# Machine-learning estimates for materials that may not exist (not simulated directly)

When CuNiSr2N (space group P4/mmm) is calculated with ML-r2SCAN, the imaginary part of the interband dielectric function at 1 eV is 13.1.

We ran ML-r2SCAN on Zr2NP (space group R-3m) and found that its imaginary part of the interband dielectric function at 1 eV is 33.6.

When MnMo2WB4 (space group Amm2) is calculated with ML-r2SCAN, the imaginary part of the interband dielectric function at 1 eV is 43.9.

We ran ML-r2SCAN on GaPt6Ca2 (space group C2/m) and found that its imaginary part of the interband dielectric function at 1 eV is 41.4.

We ran ML-r2SCAN on Al3ZnAu4Ca2 (space group P-4m2) and found that its imaginary part of the interband dielectric function at 1 eV is 36.3.

When Pb2Bi2Ce4Rb (space group P6/mmm) is calculated with ML-r2SCAN+rVV10, the imaginary part of the interband dielectric function at 1 eV is 13.8.

We ran ML-r2SCAN on MoAgSc4Mg2 (space group Fm-3m) and found that its imaginary part of the interband dielectric function at 1 eV is 33.3.

We ran ML-r2SCAN+rVV10 on Li3PdBa2Sb4 (space group P-4m2) and found that its imaginary part of the interband dielectric function at 1 eV is 12.6.

When Ga2Pd5Ca (space group I4/mmm) is calculated with ML-r2SCAN, the imaginary part of the interband dielectric function at 1 eV is 32.6.

We ran ML-r2SCAN on CrBeP (space group P-62m) and found that its imaginary part of the interband dielectric function at 1 eV is 17.9.

We ran ML-r2SCAN on Au3PdLa (space group P21/m) and found that its imaginary part of the interband dielectric function at 1 eV is 32.6.

We ran ML-r2SCAN on InZrCu2 (space group Fm-3m) and found that its imaginary part of the interband dielectric function at 1 eV is 8.0.

We ran ML-r2SCAN on Ba3SrSn12 (space group Pmm2) and found that its imaginary part of the interband dielectric function at 1 eV is 36.9.

When Rh2MoCr2ZnMn2 (space group F-43m) is calculated with ML-r2SCAN, the imaginary part of the interband dielectric function at 1 eV is 36.7.

We ran ML-r2SCAN on Ir24CoMn3 (space group R-3m) and found that its imaginary part of the interband dielectric function at 1 eV is 71.

When Nb3Ta5C (space group P63/mcm) is calculated with ML-r2SCAN, the imaginary part of the interband dielectric function at 1 eV is 47.3.

We ran ML-r2SCAN on AlZn4Pr5 (space group P4/mmm) and found that its imaginary part of the interband dielectric function at 1 eV is 27.1.

We ran ML-r2SCAN on PtZrCa (space group P4/nmm) and found that its imaginary part of the interband dielectric function at 1 eV is 13.3.

We ran ML-r2SCAN on Co8Zr3Li (space group R3m) and found that its imaginary part of the interband dielectric function at 1 eV is 49.1.

When Ga2Sn3Ca2 (space group Cmcm) is calculated with ML-r2SCAN, the imaginary part of the interband dielectric function at 1 eV is 44.1.

When La6Ag7As8Au7 (space group P-3m1) is calculated with ML-r2SCAN, the imaginary part of the interband dielectric function at 1 eV is 15.0.

We ran ML-r2SCAN on Th3Mg6GeMo9Pd15 (space group Pbcm) and found that its imaginary part of the interband dielectric function at 1 eV is 45.7.

When AlAgMg4 (space group I422) is calculated with ML-r2SCAN, the imaginary part of the interband dielectric function at 1 eV is 59.

We ran ML-r2SCAN on Nb6Sb3Te2Se (space group P-6m2) and found that its imaginary part of the interband dielectric function at 1 eV is 29.6.

We ran ML-r2SCAN on Ni3As2 (space group Ibam) and found that its imaginary part of the interband dielectric function at 1 eV is 40.5.

We ran ML-r2SCAN on In5Ba5As (space group P-6m2) and found that its imaginary part of the interband dielectric function at 1 eV is 24.8.

When InPtIrSb (space group P-3) is calculated with ML-r2SCAN, the imaginary part of the interband dielectric function at 1 eV is 22.6.

When Fe5Cr2SiO2 (space group P4/mbm) is calculated with ML-r2SCAN, the imaginary part of the interband dielectric function at 1 eV is 31.8.

We ran ML-r2SCAN on NiSrGe (space group P213) and found that its imaginary part of the interband dielectric function at 1 eV is 29.3.

When AgCd4Y (space group Pmma) is calculated with ML-r2SCAN, the imaginary part of the interband dielectric function at 1 eV is 39.9.

When YP (space group Fm-3m) is calculated with ML-r2SCAN, the imaginary part of the interband dielectric function at 1 eV is 5.10.

When Sn4ZnAl3Sr2 (space group P-4m2) is calculated with ML-r2SCAN, the imaginary part of the interband dielectric function at 1 eV is 15.3.